ML-r²SCAN+rVV10 predicts that amorphous Al0.68Ta0.32O1.82 (remark: a learned potential made the glass) has an E of 131 GPa.
ML-r²SCAN+rVV10 gives amorphous Al0.69Hf0.31O1.66 (remark: a learned potential made the glass) an E of 157 GPa.
ML-r²SCAN+rVV10 gives amorphous Bi0.52Ti0.26Hf0.22O1.74 (remark: a learned potential made the glass) an E of 76 GPa.
ML-DFT (r2SCAN) predicts that amorphous Ge63Zn37 (remark: a learned potential made the glass; the modulus is about 15% above a fully relaxed glass's) has an E of 74 GPa.